Estimates for ideal, clean interfaces

At the estimated r²SCAN+rVV10 level, K2PtCl6(111) [Fm-3m] grown on CaMg2N2(0001) [P-3m1] shows a work per unit area to separate the interface into two free surfaces of 0.7 J/m².
According to estimated r²SCAN+rVV10, ZrGe(001) [Pnma] grown on InN(10-10) [P6_3mc] (remark: this method failed a lab check: work of separation) has a work per unit area to separate the interface into two free surfaces of 1.9 J/m².
At the estimated r²SCAN+rVV10 level, Al(110) [Fm-3m] grown on PdCoO2(01-12) [R-3m] shows a work per unit area to separate the interface into two free surfaces of 2.6 J/m².
According to estimated r²SCAN+rVV10, LaRh2(110) [Fd-3m] grown on TiAl3(112) [I4/mmm] has a work per unit area to separate the interface into two free surfaces of 3.52 J/m².
According to estimated r²SCAN+rVV10, MoB2(10-14) [R-3m] grown on Ti(0001) [P6_3/mmc] has a work per unit area to separate the interface into two free surfaces of 5.69 J/m².
According to estimated r²SCAN+rVV10, Im-3m W(100) on P63/mmc Be(0001) has a work per unit area to separate the interface into two free surfaces of 4.46 J/m².
According to estimated r²SCAN+rVV10, P63mc CdSe(11-20) on Pnma SrGd2O4(001) has a work per unit area to separate the interface into two free surfaces of 0.62 J/m².
At the estimated r²SCAN+rVV10 level, P4/mmm CuAu(001) on Fm-3m Co2MnSn(100) shows a work per unit area to separate the interface into two free surfaces of 4.25 J/m².
At the estimated r²SCAN+rVV10 level, PbTe(100) [Fm-3m] grown on KZnF3(100) [Pm-3m] shows a work per unit area to separate the interface into two free surfaces of 0.47 J/m².
At the estimated r²SCAN+rVV10 level, VN(100) [Fm-3m] grown on Ta2Ni(101) [I4/mcm] shows a work per unit area to separate the interface into two free surfaces of 3.19 J/m².
At the estimated r²SCAN+rVV10 level, Fm-3m Au(111) on Pm-3m K3AuO(110) (remark: this method failed a lab check: work of separation) shows a work per unit area to separate the interface into two free surfaces of 0.6 J/m².
According to estimated r²SCAN+rVV10, F-43m ZnSe(110) on Fm-3m PbF2(110) has a work per unit area to separate the interface into two free surfaces of 0.72 J/m².
At the estimated r²SCAN+rVV10 level, CuAu(110) [P4/mmm] grown on GaAs(111)A [F-43m] (remark: this method failed a lab check: work of separation) shows a work per unit area to separate the interface into two free surfaces of 1.47 J/m².
According to estimated r²SCAN+rVV10, C2/m Hf2Te(001) on Fm-3m LiBr(100) (remark: this method failed a lab check: work of separation) has a work per unit area to separate the interface into two free surfaces of 0.54 J/m².
According to estimated r²SCAN+rVV10, IrP3(110) [Im-3] grown on KMgH3(110) [Pm-3m] has a work per unit area to separate the interface into two free surfaces of 1.89 J/m².
At the estimated r²SCAN+rVV10 level, NbIr3(111) [Pm-3m] grown on Hf3Al3C5(0001) [P6_3/mmc] shows a work per unit area to separate the interface into two free surfaces of 4.49 J/m².
According to estimated r²SCAN+rVV10, YGa2(10-11) [P6/mmm] grown on CuBS2(103) [I-42d] (remark: this method failed a lab check: work of separation) has a work per unit area to separate the interface into two free surfaces of 1.19 J/m².
At the estimated r²SCAN+rVV10 level, P-3m1 Ti2O(0001) on P-421c Pd4S(001) shows a work per unit area to separate the interface into two free surfaces of 5.43 J/m².
At the estimated r²SCAN+rVV10 level, ZrRh3(100) [Pm-3m] grown on Cu2ZnGeSe4(001) [I-42m] (remark: this method failed a lab check: work of separation) shows a work per unit area to separate the interface into two free surfaces of 2.42 J/m².
At the estimated r²SCAN+rVV10 level, FePd(001) [P4/mmm] grown on PbF2(111) [Fm-3m] (remark: this method failed a lab check: work of separation) shows a work per unit area to separate the interface into two free surfaces of 1.43 J/m².
At the estimated r²SCAN+rVV10 level, P4/mmm TiAl(101) on I4/mcm KInTe2(100) (remark: this method failed a lab check: work of separation) shows a work per unit area to separate the interface into two free surfaces of 1.07 J/m².
According to estimated r²SCAN+rVV10, P4/mbm Nb3Si2(110) on Pnma ZrGe(001) has a work per unit area to separate the interface into two free surfaces of 3.18 J/m².
At the estimated r²SCAN+rVV10 level, ZrIr3(111) [Pm-3m] grown on Sb(0001) [R-3m] shows a work per unit area to separate the interface into two free surfaces of 2.19 J/m².
At the estimated r²SCAN+rVV10 level, Pm-3m RuAl(110) on P-3m1 BaMg2Sb2(0001) (remark: this method failed a lab check: work of separation) shows a work per unit area to separate the interface into two free surfaces of 1.95 J/m².
According to estimated r²SCAN+rVV10, Y4C5(110) [Pbam] grown on Sb2Te(0001) [P-3m1] has a work per unit area to separate the interface into two free surfaces of 1.01 J/m².
At the estimated r²SCAN+rVV10 level, CoPt(100) [P4/mmm] grown on SrHfO3(001) [Pnma] (remark: this method failed a lab check: work of separation) shows a work per unit area to separate the interface into two free surfaces of 1.49 J/m².
According to estimated r²SCAN+rVV10, Pnma IrSi(101) on I4/m Ti4O5(100) has a work per unit area to separate the interface into two free surfaces of 2.98 J/m².
According to estimated r²SCAN+rVV10, P21/m TaSe3(001) on Fm-3m Co2FeAl(110) has a work per unit area to separate the interface into two free surfaces of 1.75 J/m².
At the estimated r²SCAN+rVV10 level, ZrMo2(100) [Fd-3m] grown on Zr5Te4(110) [I4/m] shows a work per unit area to separate the interface into two free surfaces of 2.15 J/m².
According to estimated r²SCAN+rVV10, WSi2(110) [I4/mmm] grown on RhTe(10-11) [P6_3/mmc] has a work per unit area to separate the interface into two free surfaces of 3.02 J/m².
At the estimated r²SCAN+rVV10 level, Ni3Sn4(100) [C2/m] grown on Fe(110) [Im-3m] shows a work per unit area to separate the interface into two free surfaces of 3.29 J/m².
At the estimated r²SCAN+rVV10 level, Fm-3m Al(100) on Pnma IrGe(001) shows a work per unit area to separate the interface into two free surfaces of 2.98 J/m².